rubidium yttrium neptunium sulfide (Rb₂Y₂NpS₆) in C2/m, No. 12
functional: ML-r2SCAN+rVV10
mh*: 12.5 m_0

Mn2Fe2Se3S in Cmcm
functional: ML-r2SCAN+rVV10
mh*: 2.08 m_0

F₆Hg₃S₂Zr in P2₁/c, No. 14
functional: ML-r2SCAN+rVV10
mh*: 2.91 m_0

thallium indium aluminum iodide (TlIn₂AlI₆) in P1̄, No. 2
functional: ML-DFT-r2SCAN
mh*: 1.14 m_0

NaAcSiSe4 in P21/m
functional: ML-r2SCAN+rVV10
mh*: 0.75 m_0

yttrium silver sulfide (YAgS₂) in R3̄m, No. 166
functional: ML-r2SCAN+rVV10
mh*: 0.71 m_0

C₇H₆BFO₃ in P1̄, No. 2
functional: ML-r2SCAN+rVV10
mh*: 5.2 m_0

NaAgIn2S4 in I-4
functional: ML-r2SCAN+rVV10
mh*: 1.29 m_0

Cr₃O₁₈SU₂ in Cmme, No. 67
functional: ML-DFT-r2SCAN
mh*: 9.7 m_0

AgAl₂Ga₂NaTe₈ in Cm, No. 8
functional: ML-r2SCAN+rVV10
mh*: 0.76 m_0

sodium magnesium tin sulfide (Na₂MgSn₂S₆) in P3̄1c, No. 163
functional: ML-DFT-r2SCAN
mh*: 1.55 m_0

As₂Br₂Cs₅Pt₃V in P2₁/c, No. 14
functional: ML-r2SCAN+rVV10
mh*: 2.90 m_0

As₂O₉Ti₂V₂ in P3̄c1, No. 165
functional: ML-r2SCAN+U
mh*: 7.4 m_0

BaO₈P₂Sr₂ in R3̄, No. 148
functional: ML-DFT-r2SCAN
mh*: 6.3 m_0

iron silver iodide (FeAgI₄) in I4̄, No. 82
functional: ML-r2SCAN+U+rVV10
mh*: 2.02 m_0

Al₃AsKLu₃O₁₅Te in P312, No. 149
functional: ML-DFT-r2SCAN
mh*: 7.4 m_0

IK₂O₆Rh in Fm3̄m, No. 225
functional: ML-DFT-r2SCAN
mh*: 2.78 m_0

tungsten fluoride (WF₄) in P1, No. 1
functional: ML-r2SCAN+U+rVV10
mh*: 10.0 m_0

manganese fluoride (MnF₃) in Pbam, No. 55
functional: ML-r2SCAN+U
mh*: 1.90 m_0

gallium oxide (Ga₂O₅) in C2/c, No. 15
functional: an ML model of a calculation of effective masses (r2SCAN on HSE06+D3's structure, without spin-orbit coupling)
average hole effective mass: 3.9 m_0

B₃GaO₇Zn in Cmme, No. 67
functional: ML-DFT-r2SCAN
mh*: 1.92 m_0

GeS₇Sb₄ in P3m1, No. 156
functional: ML-r2SCAN+rVV10
mh*: 0.69 m_0

C₂₀H₁₄ClN in P1̄, No. 2
functional: ML-r2SCAN+rVV10
mh*: 8.3 m_0

As₃Ca₂SbSrZn in P2₁/m, No. 11
functional: ML-r2SCAN+rVV10
mh*: 0.46 m_0

In₃O₄₂P₆S₃Ta₃Y₄ in P1̄, No. 2
functional: ML-DFT-r2SCAN
mh*: 19.4 m_0

Br₄₈La₂₄Np₄Pa₃Th in P1̄, No. 2
functional: ML-r2SCAN+rVV10
mh*: 6.3 m_0

barium lead sulfide (Ba₂Pb₂S₅) in Pnma, No. 62
functional: ML-r2SCAN+rVV10
mh*: 1.50 m_0

gold rhenium fluoride (AuReF₄) in I4₁md, No. 109
functional: ML-r2SCAN+U
mh*: 2.91 m_0

BaDy2Be2Te4Se2 in Pnma
functional: ML-r2SCAN+rVV10
mh*: 0.50 m_0

sodium platinum selenide (NaPt₂Se₃) in P6₃mc, No. 186
functional: ML-DFT-r2SCAN
mh*: 1.82 m_0

Rb6Sn3PoTe2O6 in Cmcm
functional: ML-r2SCAN+rVV10, averaged at 300 K
average hole effective mass: 1.33 m_0

Pb13H19YBr2N2 in C2/c
functional: ML-r2SCAN+rVV10
mh*: 0.91 m_0